ML estimates for known or invented materials

Compound, Symmetry, System, Functional, Remark, Result
O2 Te1, "P4_12_12, #92", (101) slab, ML-r²SCAN, -, E_vac − E_VBM 6.4 eV
"ScIn3 on Si(001), with segregated Mg", -, -, ML-r²SCAN, -, γ_int 0.7 J/m²
As2 C2 Ce6 Hf1 N10, "P2_1, #4", -, ML-r²SCAN, -, electronic part of the relative permittivity (ε_el) 10
SrSnO3/PbHfO3 on KTaO3(001), -, -, an ML model of a dielectric-dependent hybrid + spin-orbit coupling, this method failed a lab check, VBO (SrSnO3 − PbHfO3) -1.4 eV
Al3 Ba4 F4 O20 P4 Sc1, "P-1, #2", -, ML-HSE, -, predicted bandgap energy 4.6 eV
CaGa2Se4, Fddd, La on Ga's site, ML-r2SCAN with HSE06 band edges, further charges may be stable, acceptor ionization energy (1-/0) 2.8 eV
DyEr2I3Cl6, P-1, -, ML-r2SCAN+rVV10, -, ΔH_f -2.3 eV per atom
Sr3O2Se2, C2/m, -, ML-r²SCAN, -, ΔH_f -2.4 eV per atom
Be1 F6 Zr1, "Pnma, #62", (211) slab, ML-r2SCAN+rVV10, -, specific surface energy 0.6 J/m²
Co3 N4 Nb5, "P3m1, #156", -, ML-r2SCAN+U, -, shear modulus G 119 GPa
Ge1 Zr3, "P4_2/n, #86", (001) slab, ML-GGA-PBEsol, -, E_vac − E_F 3.9 eV
Ag1 Nb1 O6 Se1, "P-31c, #163", -, ML-r²SCAN, -, electron band mass 0.7 m₀
amorphous 66.7TiO2–13.7Nb2O5–14.3GeO2–5.4La2O3 (mol%), -, -, ML-r2SCAN with HSE06's shift, a learned potential made the glass; this method failed a lab check, predicted E_Tauc 4.2 eV
As2 Nb1 O8 Rb1, "C2/m, #12", -, ML-HSE, -, predicted bandgap energy 4.2 eV
Ca1 La3 Se4, "Cmmm, #65", (061) slab, ML-RPBE, -, adsorption energy of atomic hydrogen at the GGA-RPBE level 0.1 eV
Hf1 O9 S3, "Cc, #9", -, ML-r2SCAN+U, -, electron band mass 4 m₀